A fitted model's guesses for known or invented materials.

InGaAs2(110) covered by ScH2 by ML-r2SCAN with HSE06 band edges (remark: this method failed a lab check) → electron Schottky barrier -0.2 eV
Mn3Ti3S8 [R-3m] by ML-DFT-r2SCAN → shear modulus 28 GPa
Hg0.3125Cd0.3125Mg0.375Se–InxAl1−xAs (x = 0.5625) heterointerface, (001) orientation, at the in-plane lattice constant of AlAs0.0625Sb0.9375 by ML-HSE06 + spin-orbit coupling (remark: this method failed a lab check) → band offset CBM(In0.5625Al0.4375As) − CBM(Hg0.3125Cd0.3125Mg0.375Se) 0.3 eV
monoclinic Y4Al3Fe2O12 [#15] by ML-r2SCAN+U → bulk modulus K 169 GPa
amorphous Ge19As8S29Se44 by ML-r2SCAN+D3 (remark: a learned potential made the glass) → estimated E_gap (excl. tail states) 2.0 eV
triclinic InMo3Se4 [#2] by ML-DFT-r2SCAN → estimated energy gap 0.0 eV
hexagonal Hf4Ta6SiGe3Rh2 [#186] by ML-DFT-r2SCAN → shear modulus 94 GPa
glassy SiGeYOx (Si:Ge:Y = 77:12:11) by ML-DFT-r2SCAN (remark: a learned potential made the glass) → static relative permittivity 5.1